Estimated by a model fitted to DFT

α-Al2O3, nearest-neighbor pair of a Co interstitial and a Ga_Al substitution by estimated HSE06 -> pair binding energy at total charge +3 0.14 eV